Surrogate-model predictions

Compound & Theory & Remark & Separation work [J m⁻²] \\
\hline
cubic YNiBi(100) with a monoclinic CuNbO3(110) overlayer & ML-predicted r²SCAN+rVV10 & - & 1.79 \\
orthorhombic CaSnO3(010) with an orthorhombic BaH2(100) overlayer & ML-predicted r²SCAN+rVV10 & - & 2.15 \\
W(110) (Im-3m) with a cubic Pt(111) overlayer & ML-predicted r²SCAN+rVV10 & - & 5.72 \\
cubic AgSbF6(110) with a hexagonal TaGe2(10-10) overlayer & ML-predicted r²SCAN+rVV10 & this method failed a lab check: work of separation & 2.72 \\
hexagonal Co(10-10) with a cubic YP(100) overlayer & ML-predicted r²SCAN+rVV10 & - & 2.61 \\
hexagonal Zr3Al3C5(0001) with a hexagonal MgB2(10-11) overlayer & ML-predicted r²SCAN+rVV10 & - & 2.24 \\
Fd-3m YNi2(110) on Cmcm VB(010) & ML-predicted r²SCAN+rVV10 & - & 4.5 \\
Pm-3m BaMoO3(110) on Fd-3m ZnGa2O4(110) & ML-predicted r²SCAN+rVV10 & this method failed a lab check: work of separation & 2.74 \\